At the ML model of a dielectric-dependent hybrid with spin–orbit coupling level, CaHfO3/K0.5Ag0.5Ta0.25Nb0.75O3 on SrTiO3(001) (remark: this method failed a lab check) shows a valence band offset of the first layer with respect to the second layer of -0.74 eV.